Approximate values from a learned model for possibly hypothetical materials (not first-principles results):

compound; symmetry; theory; imaginary part of the interband dielectric function at 5 eV
CuCaCl; Imm2; ML-r2SCAN meta-GGA; 2.60
Cu₂YP₂; P3̄m1; ML-r2SCAN meta-GGA; 8.7
MoV₂; P3̄m1; ML-r2SCAN meta-GGA; 13.2
Nd₂Si₃Ga₉; Cmcm; ML-r2SCAN meta-GGA; 6.42
MgNi5B2; Immm; ML-r2SCAN meta-GGA; 6.28
Mn5Nb5Te12S8; Cmmm; ML-r2SCAN+rVV10; 7.94
Au₃Rh₃₂In₈Sc₂₁; P3̄; ML-r2SCAN meta-GGA; 12.0
NiCr₂Nb₃; P4/mmm; ML-r2SCAN meta-GGA; 14.9